Properties predicted by machine learning (not calculations):

At the ML-r2SCAN level, La5Y2Ni22Pd (I4/m) shows an estimated band gap of 0.0 eV.

According to ML-r2SCAN+rVV10, C<sub>12</sub>H<sub>16</sub>Br<sub>2</sub>CuF<sub>4</sub>O<sub>2</sub> (P-1) has an estimated band gap of 1.6 eV.